Approximate values from a learned model:

Compound; Space group; Case; Functional; Remark; Result
β-AlGaO₃/β-Al₀.₅In₀.₅GaO₃ heterojunction on β-Al₀.₂₅Ga₁.₇₅O₃(010); -; -; an ML model of a dielectric-dependent hybrid + SOC; this method failed a lab check; band offset VBM(β-AlGaO₃) − VBM(β-Al₀.₅In₀.₅GaO₃) -0.25 eV
triclinic K1 Mg4 S3 Te5 Zn1; P-1; temperature: 300; ML-r²SCAN; -; average lattice thermal conductivity κ_L at 300 K without isotope scattering (Boltzmann transport equation, r2SCAN) 0.98 W/(m K)
hexagonal Ni1 Si5; P6₃22; -; ML-r²SCAN; -; incompressibility 121 GPa
Cu2InGaTe2Se2; C2; Si on Ga's site; ML-HSE06; further charges may be stable; (1+/0) charge transition level above the VBM 1.02 eV
amorphous Si59Zn16P13La12 oxide; -; -; ML-r²SCAN; a learned potential made the glass; dielectric constant κ (static) 6.78
a-Si–Y–Al–O (20.5 at.% Si, 9 at.% Y, 6.5 at.% Al and 64.1 at.% O); -; -; ML-r2SCAN+rVV10; a learned potential made the glass; per-atom formation energy -3.23 eV/atom
amorphous As38Sb15Se47; -; -; ML-r²SCAN; a learned potential made the glass; dielectric constant κ (static) 16.3
a-GaGeTeS (atomic ratio Ga:Ge:Te:S = 22:30:38:10); -; -; ML-HSE06; a learned potential made the glass; predicted band gap (tail states excluded) 1.61 eV
CuS/InAs (001) interface; -; -; ML-r2SCAN with HSE06 band edges; this method failed a lab check; n-SBH -0.39 eV
orthorhombic Au1 Rh1 Ti1; Imm2; neutral gold vacancy, Au-rich regime; ML-r²SCAN; -; E_f 1.40 eV
(001)-oriented monoclinic Ag7 Se3 Te1 surface; Cm; -; ML-r²SCAN; -; surface energy σ 0.23 J/m2
RbAlGeO4; Pmn21; H on O's site; ML-HSE06; further charges may be stable; (1+/0) charge transition level above the VBM 4.00 eV